Machine-learning estimates for known or invented materials (not simulated directly).

- lithium tantalum oxide (LiTa3O3) (space group Pm-3m), (210)-oriented surface: ML-r²SCAN surface formation energy 1.6 J/m2
- W(110) on NaTaO3(001) (orthorhombic perovskite structure): ML-r2SCAN+rVV10 with HSE06 band edges Φ_Bn 0.2 eV
- BaP18H12Pb2N36 (space group Fmm2), O_{P} defect: ML-r2SCAN with HSE06 band edges (remark: further charges may be stable) E(0/-1) - E_VBM 2.0 eV
- MgZr3Pd2O (space group P4/mmm): ML-r²SCAN E_f -1.2 eV per atom
- lanthanum calcium silicide (La3CaSi3) (space group Cmcm): ML-r²SCAN Drude plasma energy ħΩ_p 1.7 eV
- Ni alloyed with Zn (T = 800 K): ML-r²SCAN ΔG_seg (bulk → GB) -0.2 eV
- Te0.52As0.31Ge0.17 glass: ML-r2SCAN+rVV10 (remark: a learned potential made the glass) density 5.3 g/cm3
- PtCaTe (space group P213): ML-r2SCAN+rVV10 predicted band gap 0.0 eV
- Rb3Li3Ce2ZrS9 (space group C2/m): ML-r2SCAN+rVV10 CBM effective mass 30 mₑ
- X1-gadolinium orthosilicate: ML-r²SCAN static dielectric constant κ 15
- Mg2CdZnS4 (space group Cmcm): ML-r2SCAN+rVV10 hole effective mass 1.1 mₑ
- Pd(001) on Ta-terminated TaN(0001) (ε-TaN structure): ML-r2SCAN+rVV10 (remark: this method failed a lab check) separation work 5.9 J/m2
- Zn3Te4O11 (space group P-1): ML-r²SCAN CBM effective mass 2.3 mₑ
- Zr3Sn5O16 (space group Cmmm): ML-r²SCAN r2SCAN high-frequency relative permittivity 4.3
- Fd-3m ZnRh2O4(100) on C2/m MgV2O6(10-1): ML-r2SCAN+rVV10 with HSE06 band edges valence band offset (ZnRh2O4 relative to MgV2O6) 1.5 eV
- TiPdPt2 (space group Pmmn), (021) surface: ML-RPBE E_ad of H using RPBE -0.4 eV
- SrGeTeO6 (space group P312), Ni_{Ge} defect: ML-r2SCAN with HSE06 band edges (remark: further charges may be stable) E(0/-1) - E_VBM 2.7 eV
- ThSiNb2C4 (space group P2/m): ML-r²SCAN incompressibility 235 GPa
- Hf2Zr4Pd4Ru2N3 (space group P4/nmm): ML-GGA-PBEsol room-temperature resistivity 31 micro-ohm cm
- lanthanum rhodium iridium oxide (La2RhIrO6) (space group C2/m): ML-r²SCAN incompressibility 195 GPa
- ordered Mg0.5Cd0.5SiP2 (space group I-4), Al_{Si} defect, under the most favorable growth conditions for the defect: ML-r2SCAN with HSE06 band edges (remark: further charges may be stable) E_form (E_F at midgap) 0.6 eV
- InP/Al0.0625Ga0.9375Sb on GaSb(001): ML-HSE06 with spin–orbit coupling (remark: this method failed a lab check) valence band offset (InP relative to Al0.0625Ga0.9375Sb) -0.8 eV
- Gd3(BO3)2F3 (space group C2/c): ML-r²SCAN (remark: without LO-TO splitting) ω_max(Γ) 1375 cm-1
- calcium indium tin sulfide (CaIn4SnS8) (space group R3m): ML-r2SCAN+rVV10 E_f -0.9 eV per atom
- BaSrCu5Ni2F18 (space group C2/c): ML-r2SCAN+U E_f -2.5 eV per atom
- PbFe6(SO4)4(OLi)12 (space group R-3m): ML-r2SCAN+U+rVV10 predicted band gap 2.7 eV
- hexagonal MoTe2(0001) grown on cubic Mg2Sn(110): ML-r2SCAN+rVV10 with HSE06 band edges valence band offset (MoTe2 relative to Mg2Sn) -0.9 eV
- thallium bismuth fluoride (Tl3BiF6) (space group C2/m): ML-r²SCAN (remark: without LO-TO splitting) ω_max(Γ) 399 cm-1
- Re(0001) on Li3PO4(110) (lithiophosphate structure): ML-r2SCAN+rVV10 with HSE06 band edges Φ_Bn 4.5 eV
- Ac3LaIn3O12 (space group Cm): ML-HSE predicted band gap 0.5 eV
- HgZnSiS4 (space group I-4), temperature: 300: ML-r²SCAN isotopically pure average lattice thermal conductivity at 300 K (r2SCAN, BTE) 2.4 W/m-K
- lanthanum rhodium germanide (La2Rh2Ge3) (space group Cmcm): ML-r²SCAN predicted band gap 0.0 eV